# Estimates from a network trained on simulations for materials that may not exist (not first-principles results)

Calculations on TaIr on Ge(001) with ML-r²SCAN with HSE06 band edges (remark: this method failed a lab check) yield a Schottky barrier height for electrons of 0.53 eV.
With ML-r²SCAN with hybrid band edges, we obtain for an amorphous Ti₀.₉Mg₀.₁O₁.₉ gate dielectric on 1L MoSe₂ (remark: a learned potential made the glass; this method failed a lab check) a conduction band offset of Ti₀.₉Mg₀.₁O₁.₉ with respect to MoSe₂ of 0.17 eV.
Calculations on Rh₂Ge on top of SiGe(110) with ML-r2SCAN yield an interfacial energy of -0.23 J m-2.
With ML-HSE06, we obtain for Pr₃Si₂S₈Br in C2/c (remark: 4f levels left out) an estimated Eg of 3.64 eV.
Calculations on a neutral sulfur vacancy defect in Fr₂LiVS₄ in Fddd (S-rich conditions) with ML-r²SCAN+rVV10 yield an E_form of 3.45 eV.
Calculations on a carbon vacancy defect in InCS in C2/m with ML-HSE06 (remark: further charges may be stable) yield a transition level ε(0/1-) measured from the VBM of 1.54 eV.
With ML-r2SCAN, we obtain for one sodium and one niobium atom with their lattice sites swapped in NaNb₃O₈ in P2₁/c (charge: 0) a ΔE for site exchange of a nearby atom pair of 2.41 eV.
With ML-HSE06, we obtain for PdIrF₆ in R3̄ an electronic contribution to the dielectric constant of 3.42.